ErAu on InAs(001) / ML-r²SCAN / interfacial energy σ -0.4 J/m²